These calculated values have been blurred a little, so none is exact

1. theta-Al2O3 (C2/m), extra H atom between lattice sites next to the Mg-on-Al substitution: approximate HSE06 pair binding energy for a Fermi level at mid-gap 1.03 eV
2. monoclinic HfO2 (P21/c), Ba occupying one Hf site and Ti at a site normally held by Hf on neighbouring sites: approximate HSE06 (remark: the host may rearrange around Ba_Hf–Ti_Hf(0); the host may rearrange around Ba_Hf(0)) charge-conserving binding energy for Ba_Hf(0) + Ti_Hf(0) → Ba_Hf–Ti_Hf(0) 0.69 eV